formula; symmetry; system; method; remark; result
La3InTe6; Cmc21; Te on In's site, in the growth that favours it most; ML-r2SCAN+rVV10 with HSE06 band edges; further charges may be stable; defect formation energy with EF halfway between the VBM and CBM 1.0 eV
monoclinic Be₂Ge₂Sb₃P; C2; vacancy on the phosphorus sublattice (VP), in the growth that favours it most; ML-r2SCAN with HSE06 band edges; further charges may be stable; defect formation energy with EF halfway between the VBM and CBM 1.8 eV
BeZnSi2P4; I-4; Sm on Zn's site, in the growth that favours it most; ML-r2SCAN with HSE06 band edges; further charges may be stable; defect formation energy with EF halfway between the VBM and CBM 2.9 eV
monoclinic Cu₂V₂O₇ (copper(II) pyrovanadate); C2/m; vacancy on the oxygen sublattice (v_O), in the growth that favours it most; ML-r2SCAN with HSE06 band edges; further charges may be stable; defect formation energy with EF halfway between the VBM and CBM 0.3 eV
rhombohedral AlLu₃O₆; R-3; hydrogen interstitial (Hᵢ); an ML model of the study of a defect (r2SCAN, against HSE06's band edges); further charges may be stable; defect formation energy E_f (EF at midgap, most favorable chemical potentials) 1.4 eV
Rb3ZnIr3S7; Cm; S on Rb's site, in the growth that favours it most; ML-r2SCAN+rVV10 with HSE06 band edges; further charges may be stable; defect formation energy with EF halfway between the VBM and CBM 1.3 eV
Zn4BeS5; I-4m2; Li on Be's site, in the growth that favours it most; ML-r2SCAN with HSE06 band edges; further charges may be stable; defect formation energy with EF halfway between the VBM and CBM -0.4 eV
MgHgSe2; P3m1; P on Se's site, in the growth that favours it most; ML-r2SCAN+rVV10 with HSE06 band edges; further charges may be stable; defect formation energy with EF halfway between the VBM and CBM 1.3 eV
orthorhombic barium metagermanate; -; substitutional terbium on the barium site (TbBa), in the growth that favours it most; ML-r2SCAN with HSE06 band edges; further charges may be stable; defect formation energy with EF halfway between the VBM and CBM 0.2 eV
tetragonal Al₅KP₄Te₂; I-4m2; tellurium on the potassium site (TeK), in the growth that favours it most; ML-r2SCAN+rVV10 with HSE06 band edges; further charges may be stable; defect formation energy with EF halfway between the VBM and CBM 1.7 eV
monoclinic Be₃Sn₃Te₃Rh₂Se₃; C2/c; vacancy on the tin sublattice (VSn), in the growth that favours it most; ML-r2SCAN with HSE06 band edges; further charges may be stable; defect formation energy with EF halfway between the VBM and CBM 1.2 eV
rhombohedral CaMg₃C₄O₁₂; R32; substitutional gadolinium on the calcium site (GdCa), in the growth that favours it most; ML-r2SCAN with HSE06 band edges; further charges may be stable; defect formation energy with EF halfway between the VBM and CBM 0.3 eV